Estimates, from a fitted model

Slide 4: PbO0.6Se0.4 at a glance
ML-estimated lattice component of the thermal conductivity: 1.1 W/(m K)

# room-temperature ML-estimated lattice thermal conductivity for Dy0.02Pr0.98Sc0.95Sb
value = '9 W m⁻¹ K⁻¹'

Ge3In4Te27Sb12 shows an ML-estimated lattice component of the thermal conductivity of around 0.261 W/mK.